# Values estimated by a neural network for materials that may not exist

Li2Ni2(SO4)3 (#60), O interstitial (O_i)
functional: ML-HSE
remark: further charges may be stable
ε(0/-) − Ev: 3.16 eV